# Neural-network predictions

With ML-r2SCAN, we obtain for NaErS2O8 (P2_1/m) a minimum phonon thermal conductivity of 0.93 W/m·K. Calculations on Tc2NbGe (Fm-3m) with ML-r2SCAN (remark: probably metallic, and in good metals electrons carry most of the heat) yield a minimum phonon thermal conductivity of 1.15 W/m·K. With ML-r2SCAN, we obtain for ZrSc4Y5 (P4/mmm) (remark: probably metallic, and in good metals electrons carry most of the heat) a minimum phonon thermal conductivity of 0.575 W/m·K. Calculations on V2MgCa3O9 (P2_1) with ML-r2SCAN yield a minimum phonon thermal conductivity of 1.65 W/m·K.